Task: estimate the ML-r²SCAN result for TiFe2Ga/GaAs(100).
Answer: γ_int 0.87 J m⁻²

Q: What does ML-r²SCAN give for PtTe2/Ge(111)?
A: The γ_int is 0.40 J m⁻².